Estimated by a model fitted to DFT

When the Sn_C-Cl_i complex in zinc-blende SiC is calculated with ML-predicted HSE06 (remark: shallow levels aren't counted), the +1/-1 level, VBM-referenced is 2.07 eV. We ran ML-predicted HSE06 on interstitial O in the first coordination shell of Cl on the Ge sublattice in diamond-cubic Ge (space group Fd-3m) (remark: shallow levels aren't counted) and found that its ε(+3/+2) − E_V is 0.06 eV. When Ba at a site normally held by Si paired with interstitial H at nearest-neighbour distance in β-Si3N4 (space group P63/m) is calculated with ML-HSE06 (remark: shallow levels aren't counted), the ε(0/-1) − E_V is 1.6 eV. When Fe on the Al sublattice immediately neighbouring one As atom in place of a host Al atom in theta-Al2O3 is calculated with ML-HSE06 (remark: shallow levels aren't counted), the transition level above valence band (+1/0) is 3.55 eV.